| crystal | symmetry | case | method | remark | result |
|---|---|---|---|---|---|
| non-crystalline Si53In14Se33 | - | - | ML-r2SCAN+rVV10 | a learned potential made the glass | density 3.9 g/cm³ |
| Al0.125Ga0.875As0.375Sb0.625–In0.1875Al0.8125As0.5Sb0.5 heterointerface, coherently strained to (001)-oriented AlAs0.3125Sb0.6875 | - | - | ML-HSE06+SOC | this method failed a lab check | electron barrier from the first layer into the second 0.5 eV |
| In4CdMgS8 | R3m | - | ML-DFT (r2SCAN) | - | formation energy -0.9 eV/atom |
| In4Si2GeSe12 | Pmn21 | - | ML-r2SCAN+rVV10 | - | mean lattice thermal conductivity with one isotope of each element at 300 K by the Boltzmann equation in r2SCAN 1.1 W/(m K) |
| HfGe2O6 | Cc | - | ML-DFT (r2SCAN) | - | mean lattice thermal conductivity with one isotope of each element at 300 K by the Boltzmann equation in r2SCAN 2.8 W/(m K) |
| non-crystalline 91Al2O3–9La2O3 (mol%) | - | - | ML-hybrid DFT (HSE06) | a learned potential made the glass | estimated gap with tail states 5.3 eV |
| non-crystalline 76.2ZrO2–19La2O3–4.8HfO2 (mol%) | - | - | ML-DFT (r2SCAN) | a learned potential made the glass | static dielectric constant 24 |
| CuPd5Mg2 | Pbam | - | ML-DFT (r2SCAN) | - | mean linear thermal expansion at 300 K 14 ppm/K |
| CuAs4PdO12 | P-4m2 | - | ML-DFT (r2SCAN) | without LO-TO splitting | highest zone-center phonon frequency 853 cm-1 |
| CeCsSeS | P-6m2 | - | ML-r2SCAN+rVV10 | - | mean electron effective mass 3 m_e |
| non-crystalline C54H15Si22N9 (density 2.581 g/cm³) | - | - | ML-r2SCAN+rVV10 | a learned potential made the glass | formation energy 0.1 eV/atom |
| In5TlS7 | P21/m | (0 0 1) face, from the bulk band edges | ML-hybrid DFT (HSE06) | - | ionization energy 5.6 eV |